Task: estimate the ML-r2SCAN result for LaBeB3O7 in Pc.
Answer: mean electron effective mass 12 m_e

Q: What does ML-r2SCAN give for Al₂Ba₂F₁₁K in #139?
A: The mean electron effective mass is 0.6 m_e.

Task: estimate the ML-r2SCAN result for Ba₄O₈SbSc in #9.
Answer: mean electron effective mass 0.6 m_e

Task: estimate the ML-r2SCAN result for NaPO₃ (sodium metaphosphate) in #14.
Answer: mean electron effective mass 0.5 m_e

Q: What does ML-r2SCAN give for Cl₅YbZn in #2?
A: The mean electron effective mass is 29 m_e.

Task: estimate the ML-r2SCAN+U result for La₂Mn(SeO₄)₂·6H₂O in #14.
Answer: mean electron effective mass 1.3 m_e

Task: estimate the ML-r2SCAN result for NiCoP2S6 in C2.
Answer: mean electron effective mass 14 m_e

Q: What does ML-r2SCAN give for Al₂CaO₆Sn in #42?
A: The mean electron effective mass is 0.4 m_e.

Task: estimate the ML-r2SCAN+rVV10 result for Sn6H12O2N2 in P-1.
Answer: mean electron effective mass 0.5 m_e

Q: What does ML-r2SCAN give for CaAlO(BO3) in Pccn?
A: The mean electron effective mass is 0.5 m_e.

Task: estimate the ML-r2SCAN result for Ag₂HfTe₃ in #12.
Answer: mean electron effective mass 0.8 m_e

Q: What does ML-r2SCAN+rVV10 give for Na3YI6 in C2?
A: The mean electron effective mass is 1.9 m_e.